Machine-learning estimates, not calculations

- hexagonal Ru (10-10)/trigonal Ta2N (10-10) interface: ML-r2SCAN+rVV10 work of separation (WoS) 4.86 J m-2
- Pnma Pt2Ge3(100) on Pbcn Mo2C(101): ML-r2SCAN+rVV10 work of separation (WoS) 3.87 J m-2
- hexagonal YB2 (11-20)/hexagonal Hf2S (0001) interface: ML-r2SCAN+rVV10 work of separation (WoS) 3.34 J m-2
- cubic LaZn (100)/orthorhombic Y3TaO7 (010) interface: ML-r2SCAN+rVV10 (remark: this method failed a lab check: work of separation) work of separation (WoS) 1.42 J m-2
- F-43m BP(111)B on R-3m KPrO2(0001): ML-r2SCAN+rVV10 work of separation (WoS) 0.69 J m-2
- cubic NbO (110)/cubic Cs2ZrCl6 (110) interface: ML-r2SCAN+rVV10 (remark: this method failed a lab check: work of separation) work of separation (WoS) 0.71 J m-2
- interface between Pt (111) and Ti2N (101): ML-r2SCAN+rVV10 (remark: this method has passed no lab check, and failed one on pairs that react) interfacial cleavage energy 4.55 J m-2
- F-43m BP(110) on Pnma SrCaSi(100): ML-r2SCAN+rVV10 work of separation (WoS) 1.11 J m-2
- I4/mcm W2B(211) on Fm-3m YSb(100): ML-r2SCAN+rVV10 work of separation (WoS) 2.3 J m-2
- cubic ScNi2 (110)/cubic MgPd (110) interface: ML-r2SCAN+rVV10 work of separation (WoS) 3.02 J m-2
- cubic GaAs (100)/cubic Co3O4 (100) interface: ML-r2SCAN+rVV10 work of separation (WoS) 2.36 J m-2
- P4/mbm Nb3Si2(110) on P63/mmc RhTe(10-11): ML-r2SCAN+rVV10 work of separation (WoS) 3.65 J m-2
- cubic LaMg3 (111)/cubic VIr3 (100) interface: ML-r2SCAN+rVV10 work of separation (WoS) 3.78 J m-2
- cubic CoCr2O4 (100)/cubic GaSb (100) interface: ML-r2SCAN+rVV10 work of separation (WoS) 1.67 J m-2
- orthorhombic Ga (100)/tetragonal TaO2 (100) interface: ML-r2SCAN+rVV10 work of separation (WoS) 0.46 J m-2
- tetragonal Ba2Nb5O9 (001)/tetragonal AuBr (001) interface: ML-r2SCAN+rVV10 (remark: this method failed a lab check: work of separation) work of separation (WoS) 0.96 J m-2
- cubic YPt3 (100)/cubic CdTe (100) interface: ML-r2SCAN+rVV10 (remark: this method failed a lab check: work of separation) work of separation (WoS) 2.14 J m-2
- cubic ZnSe (110)/tetragonal OsAl2 (001) interface: ML-r2SCAN+rVV10 work of separation (WoS) 1.1 J m-2
- R-3m RbTmS2(0001) on Fm-3m KI(110): ML-r2SCAN+rVV10 work of separation (WoS) 0.25 J m-2
- orthorhombic Cr3C2 (001)/tetragonal Sr3Ti2O7 (001) interface: ML-r2SCAN+rVV10 (remark: this method failed a lab check: work of separation) work of separation (WoS) 1.28 J m-2
- orthorhombic ZrSi2 (010)/hexagonal Ru (10-11) interface: ML-r2SCAN+rVV10 work of separation (WoS) 5.7 J m-2
- cubic Pd3Sn (111)/tetragonal PrSF (001) interface: ML-r2SCAN+rVV10 (remark: this method failed a lab check: work of separation) work of separation (WoS) 1.08 J m-2
- cubic YSb (100)/tetragonal CaCrO4 (110) interface: ML-r2SCAN+rVV10 (remark: this method failed a lab check: work of separation) work of separation (WoS) 0.87 J m-2
- tetragonal PdHg (111)/InSe (0001) [P63/mmc] interface: ML-r2SCAN+rVV10 (remark: this method failed a lab check: work of separation) work of separation (WoS) 0.75 J m-2